Predictions of a model fitted to DFT for known or invented materials (not simulated directly).

ML-HSE06 + SOC gives the Al0.0625Ga0.9375As/Zn0.1875Mg0.8125S0.875Se0.125 heterojunction, (110) orientation, at the in-plane lattice constant of GaAs (remark: this method failed a lab check) a ΔEc (Zn0.1875Mg0.8125S0.875Se0.125 relative to Al0.0625Ga0.9375As) of 0.31 eV.

ML-HSE06 + SOC gives In0.6875Al0.25Ga0.0625As/In0.9375Ga0.0625P on GaAs(001) (remark: this method failed a lab check) a ΔEc (In0.9375Ga0.0625P relative to In0.6875Al0.25Ga0.0625As) of 0.08 eV.

ML-HSE06 + SOC predicts that the In0.9375Al0.0625As/Al0.8125Ga0.1875As0.375Sb0.625 heterojunction, (001) orientation, at the in-plane lattice constant of InP (remark: this method failed a lab check) has a ΔEc (Al0.8125Ga0.1875As0.375Sb0.625 relative to In0.9375Al0.0625As) of 1.06 eV.

ML-HSE06 + SOC gives the Al0.125Ga0.875N/In0.5Ga0.5N heterojunction, (10−10) orientation, at the in-plane lattice constant of GaN (remark: this method failed a lab check) a ΔEc (In0.5Ga0.5N relative to Al0.125Ga0.875N) of -1.08 eV.